ML estimates for materials that may not exist (not calculations):

When Ba2Ga5Sb [Pbam] is calculated with ML-DFT-r2SCAN, the maximum plasma frequency is 3.33 eV.

When LuAuAs [P63/mmc] is calculated with ML-DFT-r2SCAN, the maximum plasma frequency is 2.12 eV.

When GdY7Ga20Ir4 [Pm] is calculated with ML-DFT-r2SCAN, the maximum plasma frequency is 3.78 eV.

When RhInTe2 [Cmce] is calculated with ML-r2SCAN+rVV10, the maximum plasma frequency is 2.73 eV.

We ran ML-DFT-r2SCAN on SrCrN2 [Cmce] and found that its maximum plasma frequency is 1.90 eV.

We ran ML-DFT-r2SCAN on La6Hf7GaWAu [P3m1] and found that its maximum plasma frequency is 2.54 eV.

We ran ML-DFT-r2SCAN on Ca2MgRh2 [C2/c] and found that its maximum plasma frequency is 3.31 eV.

When Zr12Ga7Si5 [I4mm] is calculated with ML-DFT-r2SCAN, the maximum plasma frequency is 2.31 eV.